compound; space group; system; method; remark; result
monoclinic Na2Al2SeS3; C2, monoclinic; -; ML-r²SCAN+rVV10; -; electron effective mass m* 0.31 mₑ
monoclinic La2Al2Sn3 intermetallic; C2/m, monoclinic; -; ML-r²SCAN, quasi-harmonic to first order; -; r²SCAN orientation-averaged coefficient of linear thermal expansion at 300 K 12.6 ppm/°C
face-centered cubic platinum; -; dilute solid solution of manganese; ML-r²SCAN; -; enthalpy of dissolution of the solute from its elemental form -2.15 eV
Rh(111) on LiGaO2(100) (β-NaFeO2 structure); -; -; ML-r²SCAN+rVV10 with HSE06 band edges; -; n-type SBH 2.04 eV
Ca6Co2Pd; Immm; -; ML-r²SCAN; -; estimated energy band gap 0.00 eV
P4/mmm MnAl(001) on R-3m MgCN2(01-12); -; -; ML-r²SCAN+rVV10 with HSE06 band edges; this method failed a lab check; n-type SBH 1.63 eV
tetragonal tantalum cobalt boride (Ta2CoB2); P4/mbm, tetragonal; (201)-oriented surface; ML-RPBE; -; adsorption energy of atomic hydrogen at the GGA-RPBE level -0.78 eV
cubic UPdPt4 intermetallic; F-43m, cubic; -; ML-r²SCAN; -; estimated energy band gap 0.00 eV
tetragonal barium thiocyanate; I4/mmm, tetragonal; -; ML-r²SCAN; -; estimated energy band gap 4.03 eV
amorphous Si0.72Al0.21P0.07O1.93; -; -; ML-r²SCAN+rVV10; a learned potential made the glass; elastic modulus (E) 71 GPa
Cs2Ag2TiTe4; P42/mcm; -; ML-r²SCAN; -; ΔEf -0.88 eV atom⁻¹
orthorhombic Ba3Sr3Sb6Au2; Cmmm, orthorhombic; -; ML-r²SCAN; -; ΔEf -1.11 eV atom⁻¹
cubic CdTe(111)B/cubic ZnSe2(100) interface; -; -; ML-r²SCAN+rVV10 with HSE06 band edges; -; ΔEv (film relative to the substrate) -0.01 eV
hexagonal indium rhodium oxide (InRh6O8); P-6, hexagonal; -; ML-r²SCAN; -; estimated energy band gap 0.00 eV
KTaO3–SrGe0.75Hf0.25O3 heterointerface, coherently strained to (001)-oriented GdGaO3; -; -; an ML model of a dielectric-dependent hybrid with spin–orbit coupling; this method failed a lab check; ΔEc (second layer relative to the first layer) 1.15 eV
Mo3As4; P63/m; -; ML-r²SCAN; -; intrinsic resistivity at 300 K 132 μΩ cm
tetragonal cadmium barium selenide (CdBaSe2); I-42d, tetragonal; -; ML-r²SCAN+rVV10; without LO-TO splitting; ω_max(Γ) 192 cm-1
amorphous Si0.62Ca0.19Al0.19O1.715; -; -; ML-r²SCAN+rVV10; a learned potential made the glass; energy of formation from the elements -3.11 eV atom⁻¹
K2PdF6; Fm-3m; F vacancy; ML-r²SCAN with HSE06 band edges; further charges may be stable; charge-state transition level (0/−) referenced to the VBM 4.53 eV
tetragonal barium gallium aluminum sulfide (BaGaAlS4); P4/nbm, tetragonal; S-site F (FS); ML-r²SCAN with HSE06 band edges; further charges may be stable; charge-state transition level (0/−) referenced to the VBM 2.94 eV
monoclinic BaSrScCl4F4; C2/c, monoclinic; -; ML-r²SCAN; without LO-TO splitting; ω_max(Γ) 463 cm-1
monoclinic sodium bismuth oxide (NaBiO2); C2/c, monoclinic; -; ML-r²SCAN+rVV10, without spin-orbit coupling, averaged at 300 K, over all directions; -; mean hole effective mass mh* 0.72 mₑ
a-Sn0.8Lu0.2O1.9/GaN; -; -; ML-r²SCAN with hybrid band edges; "a learned potential made the glass; this method failed a lab check"; ΔEc (insulator minus the semiconductor) -0.90 eV
amorphous Si0.84Ti0.1Sc0.06OxNy (N/(N+O) = 0.16); -; -; ML-r²SCAN; a learned potential made the glass; form. energy -2.62 eV atom⁻¹
tetragonal potassium terbium telluride (KTbTe4); P4/nbm, tetragonal; (100)-oriented surface; ML-r²SCAN; -; E_surf 0.37 J m⁻²
tetragonal magnesium beryllium tin arsenide (MgBeSn2As4); I-4, tetragonal; interstitial Pd (Pd_i); an ML model of the study of a defect (r²SCAN+rVV10, against HSE06's band edges); further charges may be stable; ΔEf of the defect at midgap under optimal growth conditions for its formation 1.66 eV
Sn deposited on a-ZrO2, with 4.5 O/nm² at the interface; -; -; ML-r²SCAN; "a learned potential made the glass; this method failed a lab check"; effective gate work function φm,eff 4.54 eV
cubic yttrium nitride; Fm-3m, cubic; Y diffusing interstitially, ion charge: 3, path: the easiest; ML-r²SCAN on a learned potential's paths; -; diffusion barrier 1.29 eV
orthorhombic Ba6Sc2Al6Zn3W4; Immm, orthorhombic; -; ML-r²SCAN; -; bulk modulus K 35.2 GPa
monoclinic strontium gallium oxide (Sr5Ga6O14); P21/c, monoclinic; Sr-site Ni (NiSr); ML-HSE; further charges may be stable; charge-state transition level (+/0) referenced to the VBM 0.92 eV
β-Al1.5Ga0.5O3/β-Al0.75In0.5Ga0.75O3 on β-Al0.75In0.5Ga0.75O3(001); -; -; an ML model of a dielectric-dependent hybrid with spin–orbit coupling; this method failed a lab check; ΔEc (second layer relative to the first layer) -1.06 eV
SrTeO3; P21/m; Li on O's site; ML-r²SCAN with HSE06 band edges; further charges may be stable; charge-state transition level (+/0) referenced to the VBM 2.89 eV